Output of a DFT surrogate for known or invented materials:

- Rh₃LuO₆ in R-3, rhombohedral: ML-r2SCAN and HSE06 electronic permittivity 6.74
- Mg₃NF₃ in Pm-3m, cubic: ML-DFT (r2SCAN) static permittivity 8.3